{"compound": "C13H9N3O6S4", "space_group": "#2", "system": "neutral S vacancy, at the S-rich extreme", "method": "ML-r²SCAN+rVV10", "E_f [eV]": 0.63}
{"compound": "YAg2SnSe4", "space_group": "R-3m", "system": "(01-12) surface", "method": "ML-r2SCAN meta-GGA", "work function φ [eV]": 5.03}
{"compound": "TiGe2/InAlP2 (110) interface", "method": "ML-r²SCAN with HSE06 band edges", "remark": "this method failed a lab check", "electron barrier height [eV]": 0.98}
{"compound": "Sc3 Si2 Zn4", "space_group": "#12", "method": "ML-r2SCAN meta-GGA", "ħω_p [eV]": 3.59}
{"compound": "amorphous Al0.59La0.21Y0.2O1.5", "method": "ML-r2SCAN meta-GGA", "remark": "a learned potential made the glass", "εs": 14.1}
{"compound": "As2 Ce3 Ga3 Hg6 Pd15 Si3", "space_group": "#107", "system": "(1 0 1) surface", "method": "ML-r2SCAN meta-GGA", "work function φ [eV]": 4.33}
{"compound": "Ba2 Cd17", "space_group": "#166", "method": "ML-r2SCAN meta-GGA", "shear elastic modulus [GPa]": 23.4}
{"compound": "single-layer MoSe2 contacted by Ti2CCl2", "method": "ML-r²SCAN+rVV10 with HSE06 band edges", "remark": "this method failed a lab check", "electron barrier height [eV]": 0.92}